According to ML-r2SCAN+D3, amorphous Ge28Sb8Se64 (remark: a learned potential made the glass) has an energy of formation of -0.2 eV per atom. At the ML-r2SCAN+D3 level, amorphous Se18Te82 (remark: a learned potential made the glass) shows an energy of formation of 0.1 eV per atom. At the ML-DFT-r2SCAN level, amorphous Si62Sc23Mg15 oxynitride with 34% N (remark: a learned potential made the glass) shows an energy of formation of -2.4 eV per atom. At the ML-DFT-r2SCAN level, amorphous tellurium scandium strontium oxynitride (Te0.76Sc0.16Sr0.08O1.361N0.319) (remark: a learned potential made the glass) shows an energy of formation of -1.6 eV per atom. According to ML-DFT-r2SCAN, amorphous Si54Y37Sm9 oxide (remark: a learned potential made the glass) has an energy of formation of -3.3 eV per atom. According to ML-r2SCAN+D3, amorphous As22Ge17S61 (remark: a learned potential made the glass) has an energy of formation of -0.2 eV per atom. According to ML-DFT-r2SCAN, a-Si0.56Al0.44Ox (remark: a learned potential made the glass) has an energy of formation of -3.0 eV per atom. At the ML-r2SCAN+D3 level, amorphous Sn15Sb14Ga6Se65 (remark: a learned potential made the glass) shows an energy of formation of -0.3 eV per atom.